monoclinic CuGaSeTe in Cc, (010) facet, from the bulk band edges
functional: ML-HSE06
electron affinity χ: 4.01 eV